* amorphous Al55B25Ba14Si6 oxide: ML-r2SCAN+rVV10 (remark: a learned potential made the glass) formation energy -3.08 eV per atom